Machine-learning estimates, not calculations

We ran ML-HSE06 on tellurium at an oxygen site beside magnesium in place of one gallium atom in InGaZnO4 (P2/m) (an ordered alloy) and found that its binding energy with the Fermi level at mid-gap is 0.52 eV.
We ran ML-HSE06 on the Ga_Ti-Ge_Ti complex in rutile TiO2 and found that its fixed-charge binding energy for Ga_Ti(+1) + Ge_Ti(0) → Ga_Ti–Ge_Ti(+1) is 0.07 eV.
When the Mn_Mg-V_O pair in periclase (MgO) is calculated with estimated HSE06, the defect-pair binding energy for Mn_Mg(0) + v_O(+1) → Mn_Mg–v_O(+1) is 0.41 eV.
We ran estimated HSE06 on the nearest-neighbour configuration of the Mg_Si substitutional defect and an interstitial N atom in 3C-SiC and found that its binding energy at E_F = the valence band's top is 1.7 eV.
We ran ML-HSE06 on Zr occupying one Ga site and an extra N atom between lattice sites on neighbouring sites in wurtzite GaN and found that its binding energy (positive if they attract) (Zr_Ga(+1) + N_i(+1) → Zr_Ga–N_i(+2)) is -0.47 eV.
We ran estimated HSE06 on As on Mo's site next to S on Mo's site in 2H-MoS2 (P63/mmc) and found that its binding energy (positive if they attract) (between neutral defects) is 0.32 eV.
When interstitial Cr next to interstitial Cr in diamond cubic Si (Fd-3m) is calculated with surrogate HSE06, the binding energy (positive if they attract) (Cr_i(0) + Cr_i(0) → Cr_i–Cr_i(0)) is 0.98 eV.
We ran surrogate HSE06 on the Mg-on-Hf substitution in the first coordination shell of an interstitial K atom in monoclinic HfO2 and found that its equilibrium binding energy at mid-gap is 1.27 eV.